Estimated by a model fitted to DFT

Task: estimate the ML-HSE result for Nb on Hf's site next to interstitial C in HfO2 (space group Pca21).
Answer: binding energy (positive if they attract) (Nb_Hf(+1) + C_i(+4) → Nb_Hf–C_i(+5)) -0.2 eV

Task: estimate the ML-HSE result for a Ru_Si-Liᵢ pair in 4H-SiC (space group P6₃mc).
Answer: binding energy (positive if they attract) (Ru_Si(-1) + Li_i(+1) → Ru_Si–Li_i(0)) 1.21 eV

Task: estimate the estimated HSE result for a Hf_Ga-La_Ga pair in wurtzite GaN.
Answer: binding energy (positive if they attract) (Hf_Ga(+1) + La_Ga(0) → Hf_Ga–La_Ga(+1)) 0.12 eV